Estimated by a model fitted to DFT

At the surrogate HSE level, a C_Hf-Re_Hf pair in monoclinic HfO2 (P2_1/c, No. 14) shows a binding energy of the complex for C_Hf^-2 + Re_Hf^0 ⇌ (C_Hf-Re_Hf)^-2 (positive means attraction) of 0.76 eV.
At the estimated HSE level, P hopping between interstitial positions in SiC (P6_3mc, No. 186) (4H, singly positive) shows a migration barrier of 1.76 eV.
According to ML-estimated HSE, a B_Al-Sn_Al pair in sapphire (Al2O3) has a binding energy of the complex for B_Al^-2 + Sn_Al^-1 ⇌ (B_Al-Sn_Al)^-3 (positive means attraction) of 0.86 eV.